Machine-learning estimates, not calculations

ordered zinc-blende InGaAs2 (#115), Mn diffusing interstitially, q=+3; ML-estimated HSE06; migration barrier: 0.85 eV
rhombohedral yttrium oxyfluoride (#166), diffusion of the W_Y-Va_Y complex, q=0; ML-estimated HSE06; migration barrier: 3.55 eV
zinc-blende gallium arsenide (#216), W diffusing interstitially, q=+1; ML-HSE06; migration barrier: 1.22 eV
CaF2 (Fm-3m), Ta migration by the interstitial mechanism, fluorite-type, charge +1; estimated HSE06; migration barrier: 1.96 eV
zinc-blende boron nitride (#216), diffusion of the Be_B-Va_B complex, q=-4; ML-estimated r2SCAN; migration barrier: 2.92 eV
bixbyite scandium oxide (#206), S diffusing interstitially, q=-2; ML-r2SCAN; migration barrier: 1.85 eV
In2O3 (Ia-3), Mn migration by the interstitial mechanism, bixbyite, charge +4; surrogate r2SCAN; migration barrier: 1.39 eV
TiO2 (I41/amd), Mn migration by the interstitial mechanism, anatase, charge +2; estimated r2SCAN; migration barrier: 0.79 eV